Crystal, Functional, Remark, Work of separation [J/m²]
Mn5Si3-structured Ti₅Si₃ (101̄0)–Ag (001) interface, ML-r²SCAN+rVV10, this method failed a lab check, 2.42